A fitted model's guesses for materials that may not exist (not simulated directly):

With ML-r2SCAN meta-GGA, we obtain for cubic SnVFe2 (space group Fm-3m) a direction-averaged coefficient of linear thermal expansion (CLTE) at 300 K of 13 ppm/K. With ML-r²SCAN, quasi-harmonic to first order, we obtain for rhombohedral Ga2MgO4 (space group R-3) a r²SCAN orientation-averaged coefficient of linear thermal expansion at 300 K of 1 ppm/K.